{"formula": "Sc3Ru3SiAs2", "sg": "P-62m", "xc": "ML-r2SCAN", "mean atomic volume [Å³ per atom]": 15.9}
{"formula": "Mg-Ag-Sn compound Mg8Ag2Sn", "sg": "#44", "xc": "ML-r2SCAN", "C_abs/V of a small sphere in water (700–1350 nm) [μm²/μm³]": 2.83}
{"formula": "BaTiO3(010) [Amm2]/TaON(100) [P21/c] heterojunction", "xc": "ML-r2SCAN+rVV10 with HSE06 band edges", "conduction band lineup (BaTiO3 measured from TaON) [eV]": -0.64}
{"formula": "Co-Ni-Sn compound Co8Ni23Sn", "sg": "#123", "xc": "ML-r2SCAN", "electronic density of states at the Fermi level N(E_F) [per eV per atom]": 1.01}
{"formula": "gallium gold aluminum germanide (Ga2Au4Al3Ge)", "sg": "#115", "xc": "ML-r2SCAN", "imaginary part of the interband dielectric function at 2 eV": 17.5}
{"formula": "niobium iron antimonide (NbFeSb)", "sg": "#189", "xc": "ML-r2SCAN", "second-order elastic constant C33 [GPa]": 191}
{"formula": "In4Si4Ni7Ag2Au7", "sg": "#148", "xc": "ML-r2SCAN", "N(E_F) [per eV per atom]": 0.350}
{"formula": "Si3In2N", "sg": "#65", "xc": "ML-r2SCAN", "energy of cohesion [eV atom⁻¹]": 3.94}
{"formula": "WCu4Cr3Ba4Se12", "sg": "#129", "xc": "ML-r2SCAN", "spin polarization at the Fermi level [%]": 79}
{"formula": "Sr3ZrNiO6", "sg": "R-3c", "case": "at 300 K", "xc": "ML-r2SCAN+U", "lattice thermal conductivity κ_L [W/m-K]": 2.81}
{"formula": "Ta8As4P", "sg": "#8", "xc": "ML-r2SCAN", "largest principal value of ω_p [eV]": 2.80}
{"formula": "Ca-Y-Au-Zn compound CaYAu4Zn2", "sg": "#123", "xc": "ML-r2SCAN", "ρ_0λ along the best axis [×10⁻¹⁶ Ω m²]": 10.7}
{"formula": "Al10Si2O19", "sg": "#36", "xc": "ML-r2SCAN shifted to the HSE06 gap", "η_max of an ideal 0.5 μm thick solar cell (direct transitions only) [%]": 0.0}
{"formula": "Ca3SiS5", "sg": "R3m", "xc": "ML-r2SCAN", "conduction-band polaron mass [m_e]": 1.06}
{"formula": "ErGa3", "sg": "Pm-3m", "xc": "ML-LDA", "remark": "4f moments left out", "magnetization M [μ_B/atom]": 0.000}
{"formula": "C13H14BrNO", "sg": "#4", "xc": "ML-r2SCAN+rVV10 shifted to the HSE06 gap", "refractive index n (λ → ∞)": 1.75}